* Be3Cd2HgPb3Se9 (#2), evaluated at temperature T = 300 K: ML-DFT-r2SCAN phonon frequency at which cumulative κ_lat reaches 90% of the total 111 1/cm
* Li2O3Sn (#62), evaluated at temperature T = 300 K: ML-DFT-r2SCAN phonon frequency at which cumulative κ_lat reaches 90% of the total 250 1/cm
* Ba3SSe2 (#164), evaluated at temperature T = 300 K: ML-r2SCAN+rVV10 phonon frequency at which cumulative κ_lat reaches 90% of the total 92 1/cm
* Fe8Mg30O40V (#6), evaluated at temperature T = 300 K: ML-r2SCAN+U phonon frequency at which cumulative κ_lat reaches 90% of the total 244 1/cm